Approximate values from a learned model for possibly hypothetical materials

Mg2NbN3 in C2/c, Al on Mg's site by ML-hybrid DFT (HSE06) (remark: further charges may be stable) → (0/+1) defect level above the top of the valence band 2.26 eV